Estimated by a model fitted to DFT

tetragonal NbTe₄ (100) on top of cubic BP (110) was studied in surrogate r2SCAN+rVV10 (remark: this method failed a lab check: work of separation), where its W_sep equals 0.4 J m⁻².
Within surrogate r2SCAN+rVV10, P-6m2 TaN(11-20) on R-3m RbErO2(0001) (remark: this method failed a lab check: work of separation) is found to have a W_sep of 0.41 J m⁻².
Within surrogate r2SCAN+rVV10, trigonal CaCd₂Sb₂ (0001) on top of rhombohedral RbHoS₂ (101̄4) is found to have a W_sep of 0.68 J m⁻².
tetragonal TiAl₃ (112) on top of orthorhombic SrGd₂O₄ (001) was studied in surrogate r2SCAN+rVV10 (remark: this method failed a lab check: work of separation), where its W_sep equals 1.35 J m⁻².
Within surrogate r2SCAN+rVV10, I4/mmm Na4OI2(001) on P42/mnm ZnSb2O6(100) is found to have a W_sep of 0.62 J m⁻².
Within surrogate r2SCAN+rVV10, Ba (110)/Ta-terminated tungsten carbide-type TaN (101̄2) (remark: this method has passed no lab check, and failed one on pairs that react) is found to have a W_sep of 1.9 J m⁻².
P212121 ZnO2H2(001) on P63mc GaN(10-10) was studied in surrogate r2SCAN+rVV10, where its W_sep equals 1.87 J m⁻².
tetragonal BaSrTi₂O₆ (100) [perovskite (110)] on top of tetragonal Cu₂WS₄ (001) was studied in surrogate r2SCAN+rVV10, where its W_sep equals 0.34 J m⁻².
Within surrogate r2SCAN+rVV10, hexagonal NbB₂ (101̄1) on top of cubic Mg₂Sn (111) (remark: this method failed a lab check: work of separation) is found to have a W_sep of 1.41 J m⁻².
hexagonal Zn (0001) on top of trigonal Ag₂F (101̄0) was studied in surrogate r2SCAN+rVV10, where its W_sep equals 1.45 J m⁻².
cubic ZrRh₃ (110) on top of trigonal SiTe₂ (101̄0) was studied in surrogate r2SCAN+rVV10, where its W_sep equals 3.34 J m⁻².
Y (0001)/NiSi (210) was studied in surrogate r2SCAN+rVV10 (remark: this method has passed no lab check, and failed one on pairs that react), where its W_sep equals 3.32 J m⁻².
fcc Ni (110) on top of wurtz-stannite Cu₂MgSiS₄ (010) was studied in surrogate r2SCAN+rVV10 (remark: this method failed a lab check: work of separation), where its W_sep equals 1.72 J m⁻².
Within surrogate r2SCAN+rVV10, B2 TbMg (100) on top of monoclinic PbTi₃O₇ (001) (remark: this method failed a lab check: work of separation) is found to have a W_sep of 3.51 J m⁻².
Within surrogate r2SCAN+rVV10, P6/mmm MgB2(10-11) on R-3m Ca2PI(0001) (remark: this method failed a lab check: work of separation) is found to have a W_sep of 0.27 J m⁻².
Within surrogate r2SCAN+rVV10, bcc Ta (100) on top of tetragonal TeO₂ (100) (remark: this method failed a lab check: work of separation) is found to have a W_sep of 4.63 J m⁻².
Within surrogate r2SCAN+rVV10, orthorhombic BaH₂ (011) on top of rhombohedral RbLuO₂ (0001) is found to have a W_sep of 0.21 J m⁻².
Within surrogate r2SCAN+rVV10, Pm-3m VTc(100) on P42/mnm GeO2(100) (remark: this method failed a lab check: work of separation) is found to have a W_sep of 3.31 J m⁻².
orthorhombic Mo₂C (101) on top of 4H-CdBr₂ (0001) was studied in surrogate r2SCAN+rVV10 (remark: this method failed a lab check: work of separation), where its W_sep equals 0.68 J m⁻².
cubic YNiBi (100) on top of tetragonal CaO₂ (001) was studied in surrogate r2SCAN+rVV10, where its W_sep equals 3.4 J m⁻².
cubic TiIr₃ (110) on top of cubic Mo₃Ga (110) was studied in surrogate r2SCAN+rVV10, where its W_sep equals 6.38 J m⁻².
monoclinic HfZrO₄ (001) [ferroelectric hafnia (100)] on top of tetragonal SrO₂ (001) was studied in surrogate r2SCAN+rVV10, where its W_sep equals 1.12 J m⁻².
delafossite PtCoO₂ (0001) on top of trigonal AlPO₄ (0001) was studied in surrogate r2SCAN+rVV10 (remark: this method failed a lab check: work of separation), where its W_sep equals 2.7 J m⁻².
I4/mmm Pt2Si(100) on P4mm PbTiO3(100) was studied in surrogate r2SCAN+rVV10 (remark: this method failed a lab check: work of separation), where its W_sep equals 1.25 J m⁻².
Within surrogate r2SCAN+rVV10, P63/mmc Tb(10-10) on P63/mmc Al5C3N(0001) (remark: this method failed a lab check: work of separation) is found to have a W_sep of 1.94 J m⁻².
NiAs-type RhTe (101̄1) on top of cubic AgCl (100) was studied in surrogate r2SCAN+rVV10 (remark: this method failed a lab check: work of separation), where its W_sep equals 0.83 J m⁻².
cubic Fe (110) on top of hexagonal Sc₂O₂S (0001) was studied in surrogate r2SCAN+rVV10 (remark: this method failed a lab check: work of separation), where its W_sep equals 1.46 J m⁻².
Within surrogate r2SCAN+rVV10, orthorhombic PbCl₂ (100) on top of chalcopyrite CaGeN₂ (110) is found to have a W_sep of 0.66 J m⁻².
Within surrogate r2SCAN+rVV10, Fm-3m InTe(100) on R-3m AgScO2(01-12) (remark: this method failed a lab check: work of separation) is found to have a W_sep of 0.65 J m⁻².
P4/mbm Mo3B2(201) on P-3m1 Ba3MgNb2O9(01-11) was studied in surrogate r2SCAN+rVV10 (remark: this method failed a lab check: work of separation), where its W_sep equals 1.61 J m⁻².
orthorhombic LaRh (010) on top of hexagonal VP (101̄0) was studied in surrogate r2SCAN+rVV10, where its W_sep equals 1.88 J m⁻².
Within surrogate r2SCAN+rVV10, fcc Cu (111) on top of perovskite Ti₃AlC (110) is found to have a W_sep of 3.92 J m⁻².